# Learned estimates of DFT results for materials that may not exist

When Mg2CdI6 (space group P-31m) is calculated with ML-r2SCAN+U+rVV10, the hole effective mass m_h* is 1.38 m_e. We ran ML-HSE06+SOC on the junction between AlAs0.75Sb0.25 and Hg0.4375Cd0.5625S (substrate: InP0.9375Sb0.0625(110)) (remark: this method failed a lab check) and found that its valence-band edge of AlAs0.75Sb0.25 above that of Hg0.4375Cd0.5625S is 0.95 eV. When the junction between Sr0.5Pb0.5TiO3 and Sr0.5Ca0.5ZrO3 (substrate: BiLuO3(001)) is calculated with an ML model of a dielectric-dependent hybrid+SOC (remark: this method failed a lab check), the conduction-band edge of Sr0.5Ca0.5ZrO3 above that of Sr0.5Pb0.5TiO3 is 1.93 eV. We ran ML-DFT-r2SCAN on K3Rb3H10Pt2 (space group P4/mbm) and found that its bulk elastic modulus is 17.6 GPa. We ran ML-DFT-r2SCAN on CoAsP (space group P21/c) and found that its high-frequency relative permittivity is 24.3. When Ca3MoZn8 (space group R3m) is calculated with ML-DFT-r2SCAN, the estimated band gap is 0.00 eV. When non-crystalline Si-W (41 at.% W, balance Si, mass density 2.176 g cm⁻³) is calculated with ML-r2SCAN+rVV10 (remark: a learned potential made the glass), the formation energy is 0.28 eV atom⁻¹. When amorphous Ge13S64Te23 is calculated with ML-r2SCAN with HSE06's shift (remark: a learned potential made the glass; this method failed a lab check), the estimated E_g (Tauc) is 1.31 eV. We ran ML-DFT-HSE06 on As on Se's site in Ga5As3Se3 (space group Pmm2) (remark: further charges may be stable) and found that its transition level ε(−1/0) measured from the VBM is 0.35 eV. We ran ML-HSE06+SOC on the junction between Mg0.25Cd0.75Se0.5Te0.5 and In0.9375Al0.0625As0.1875P0.8125 (substrate: InP(001)) (remark: this method failed a lab check) and found that its valence-band edge of Mg0.25Cd0.75Se0.5Te0.5 above that of In0.9375Al0.0625As0.1875P0.8125 is 0.11 eV. When the (102) surface of Mg-Fe-Co compound MgFe4Co3 (space group P4/mmm) is calculated with ML-DFT-r2SCAN, the surface formation energy is 2.26 J m-2. We ran ML-DFT-r2SCAN on Sr3Cu2O5 (space group Immm) and found that its shear modulus G is 64 GPa. We ran ML-DFT-r2SCAN on SiO2/HfO2 (amorphous, oxide dipole layer with Po/Ti = 50/50) (remark: a learned potential made the glass; this method failed a lab check; the HfO2 is largely crystalline) and found that its shift in threshold voltage is -0.741 V. We ran ML-DFT-r2SCAN on amorphous Ge14Se35Te51 (remark: a learned potential made the glass) and found that its static dielectric constant ε_0 is 19.6. When Ba5RaTe6 (space group C2/m) is calculated with ML-r2SCAN and r2SCAN+rVV10, the high-frequency relative permittivity is 5.33. When B2SnO5 (space group Pnma) is calculated with ML-DFT-r2SCAN, the high-frequency relative permittivity is 3.11. When a neutral vacant Ag site (Va_{Ag}) in AgAl2SbTe2 (space group I-4m2) (Ag-rich) is calculated with ML-r2SCAN+rVV10, the formation enthalpy is 0.30 eV. When non-crystalline Si-Y-Al-O (cation ratio Si:Y:Al = 76:19:5) is calculated with ML-DFT-r2SCAN (remark: a learned potential made the glass), the estimated bandgap energy with band tails included is 4.80 eV. We ran ML-HSE06+SOC on the junction between Cd0.25Mg0.75S0.375Se0.3125Te0.3125 and Hg0.1875Cd0.8125Se (substrate: GaSb(110)) (remark: this method failed a lab check) and found that its valence-band edge of Cd0.25Mg0.75S0.375Se0.3125Te0.3125 above that of Hg0.1875Cd0.8125Se is -0.19 eV. We ran ML-DFT-r2SCAN on Au and Rh on each other's sites in Rh2Au3 (space group P3121) (charge: 0) and found that its ΔE for site exchange of a nearby atom pair is 0.05 eV. We ran an ML model of the study of a defect (r2SCAN+rVV10, against HSE06's band edges, with one trapped carrier's self-interaction removed) on Cl-site O (O_{Cl}) in potassium thallium chloride (KTl3Cl4) (space group Im-3m) (remark: further charges may be stable) and found that its ΔE_f of the defect at midgap under optimal growth conditions for its formation is 0.99 eV. We ran ML-r2SCAN with HSE06 band edges on Zn-site Co (Co_{Zn}) in zinc scandium oxide (ZnSc2O4) (space group Fd-3m) (remark: further charges may be stable) and found that its transition level ε(−1/0) measured from the VBM is 4.53 eV. When the VIr–BP(001) interface is calculated with ML-DFT-r2SCAN, the areal energy density of the interface is 1.60 J m-2. When calcium zinc gallium silicide (CaZn2GaSi) (space group I-4m2) is calculated with ML-DFT-r2SCAN, the shear modulus G is 40.2 GPa.